Properties predicted by machine learning for known or invented materials:

ML-r2SCAN run on monoclinic Ag2Al3LiS4Te2 [C2, No. 5] finished: predicted minimum vertical gap between the valence and conduction bands = 2.51 eV
ML-r²SCAN+rVV10 run on monoclinic Br22Ca2Rb12Se3Te6 [C2, No. 5] finished: predicted minimum vertical gap between the valence and conduction bands = 1.78 eV
ML-HSE06 run on monoclinic Bi2NiO6Sr [P2_1/c, No. 14] finished: predicted minimum vertical gap between the valence and conduction bands = 1.71 eV
ML-GW (G0W0 from r²SCAN) run on cubic Al2Cl4Ti [Fd-3m, No. 227] finished: predicted minimum vertical gap between the valence and conduction bands = 2.41 eV
ML-HSEsol run on orthorhombic Cs3NaS2 [Ibam, No. 72] finished: predicted minimum vertical gap between the valence and conduction bands = 3.17 eV
ML-r²SCAN+rVV10 run on Au2GeS3 [Cmc21] finished: predicted minimum vertical gap between the valence and conduction bands = 1.47 eV
ML-r²SCAN+U+rVV10 run on KNi2SiAsO7 [R-3] finished: predicted minimum vertical gap between the valence and conduction bands = 3.87 eV
ML-HSE06 run on triclinic Ba3Br7H3Sc3 [P-1, No. 2] finished: predicted minimum vertical gap between the valence and conduction bands = 0.98 eV
ML-r2SCAN run on monoclinic HgO3W [C2, No. 5] finished: predicted minimum vertical gap between the valence and conduction bands = 1.49 eV
ML-HSE06 run on rhombohedral In4Se8Ti [R3m, No. 160] finished: predicted minimum vertical gap between the valence and conduction bands = 1.02 eV
ML-r²SCAN+rVV10 run on rhombohedral BiRbSe2 [R-3m, No. 166] finished: predicted minimum vertical gap between the valence and conduction bands = 1.75 eV
ML-r²SCAN+U run on monoclinic FeMg4Ni2O12V2 [C2/c, No. 15] finished: predicted minimum vertical gap between the valence and conduction bands = 0.95 eV
ML-r2SCAN run on tetragonal Ba4GeSe2 [I-42d, No. 122] finished: predicted minimum vertical gap between the valence and conduction bands = 0.82 eV
ML-r²SCAN+rVV10 run on hexagonal K6Sb4W [P6_3mc, No. 186] finished: predicted minimum vertical gap between the valence and conduction bands = 0.88 eV
ML-r2SCAN run on Sr3YInSb4 [P21] finished: predicted minimum vertical gap between the valence and conduction bands = 0.68 eV
ML-HSE06 run on monoclinic CeMnS6Sr2 [C2/m, No. 12] finished: predicted minimum vertical gap between the valence and conduction bands = 1.14 eV
ML-HSE06 run on cubic AlHg2LiSe3Te [P-43n, No. 218] finished: predicted minimum vertical gap between the valence and conduction bands = 1.40 eV
ML-HSE06 run on monoclinic C4H12GaLi [P2_1/c, No. 14] finished: predicted minimum vertical gap between the valence and conduction bands = 6.29 eV
ML-r2SCAN run on orthorhombic B3O6Sc [Ibam, No. 72] finished: predicted minimum vertical gap between the valence and conduction bands = 4.49 eV
ML-HSE06 run on orthorhombic Mg2MnO3 [Cmc2_1, No. 36] finished: predicted minimum vertical gap between the valence and conduction bands = 3.18 eV
ML-r²SCAN+U run on orthorhombic AgCoNiO5Sn [Pmn2_1, No. 31] finished: predicted minimum vertical gap between the valence and conduction bands = 1.16 eV
ML-r2SCAN run on K3Nb2S11 [C2/c] finished: predicted minimum vertical gap between the valence and conduction bands = 1.80 eV
ML-r²SCAN+rVV10 run on HgCaI4 [P-4m2] finished: predicted minimum vertical gap between the valence and conduction bands = 1.97 eV
ML-r²SCAN+U run on tetragonal Mo4O9Y2 [P4_2/m, No. 84] finished: predicted minimum vertical gap between the valence and conduction bands = 2.25 eV
ML-HSE06 run on Na2Hg(HBr2)Br4 [Pnnm] finished: predicted minimum vertical gap between the valence and conduction bands = 2.03 eV
ML-r2SCAN run on orthorhombic AsCaLi [Pnma, No. 62] finished: predicted minimum vertical gap between the valence and conduction bands = 1.59 eV
ML-GW (G0W0 from r²SCAN) run on trigonal BaBe2F2O6Sc2Zn [P-3, No. 147] finished: predicted minimum vertical gap between the valence and conduction bands = 7.55 eV
ML-HSE06 run on orthorhombic Bi2Fe4S9 [Pbam, No. 55] finished: predicted minimum vertical gap between the valence and conduction bands = 1.77 eV
ML-PBE0 run on rhombohedral Br6CaHf [R-3, No. 148] finished: predicted minimum vertical gap between the valence and conduction bands = 5.15 eV
ML-r²SCAN+U run on triclinic Mo2NiO8Ti [P1, No. 1] finished: predicted minimum vertical gap between the valence and conduction bands = 1.07 eV
ML-HSE06 run on tetragonal O3SnZr [I4mm, No. 107] finished: predicted minimum vertical gap between the valence and conduction bands = 3.11 eV
ML-HSE06 run on monoclinic BaCuN2O12Sb2 [C2, No. 5] finished: predicted minimum vertical gap between the valence and conduction bands = 3.87 eV